Estimated by a model fitted to DFT

chalcopyrite-type CuPN2(110) grown on chalcopyrite CuInTe2(103); ML-estimated r²SCAN+rVV10; interfacial work of separation: 0.8 J/m^2
monoclinic Sr2Ru3O10(10-1) grown on rock-salt PaAs(100); ML-estimated r²SCAN+rVV10; interfacial work of separation: 5 J/m^2
α-Ti3AlC2(0001) grown on orthorhombic W2C(010); ML-estimated r²SCAN+rVV10; interfacial work of separation: 5 J/m^2
L10 MnPt(110) grown on tetragonal La2O2Te(103); ML-estimated r²SCAN+rVV10 (remark: this method failed a lab check: work of separation); interfacial work of separation: 1.4 J/m^2
orthorhombic Ti6Ge5(010) grown on orthorhombic HfSi2(010); ML-estimated r²SCAN+rVV10; interfacial work of separation: 3.1 J/m^2
hexagonal Ru(0001) grown on rhombohedral KNdS2(0001); ML-estimated r²SCAN+rVV10 (remark: this method failed a lab check: work of separation); interfacial work of separation: 0.5 J/m^2
tetragonal Ti5Se4(110) grown on trigonal ThCu2P2(0001); ML-estimated r²SCAN+rVV10 (remark: this method failed a lab check: work of separation); interfacial work of separation: 0.9 J/m^2
cubic LaPd3(111) grown on rhombohedral Bi2Te3(0001); ML-estimated r²SCAN+rVV10 (remark: this method failed a lab check: work of separation); interfacial work of separation: 1.2 J/m^2
Pnma NiGe(001) on Pm-3m Sr3SnO(100); ML-estimated r²SCAN+rVV10; interfacial work of separation: 1.8 J/m^2
cubic TaC(100) grown on Heusler Co2FeSi(110); ML-estimated r²SCAN+rVV10; interfacial work of separation: 3 J/m^2
cubic LaPb3(110) grown on tetragonal Nb4O5(100); ML-estimated r²SCAN+rVV10; interfacial work of separation: 2.7 J/m^2
Pm-3m ScAl3(111) on Fm-3m NdSe(100); ML-estimated r²SCAN+rVV10; interfacial work of separation: 1.4 J/m^2